Approximate values from a learned model (not simulated directly):

[ML-r²SCAN+rVV10] Ca₂Bi₃ (P4/mmm, no. 123): heat of formation = -0.70 eV per atom